Estimates, from a fitted model

At ambient conditions the ML-estimated C44 of Hg₄Ni is 21.2 GPa.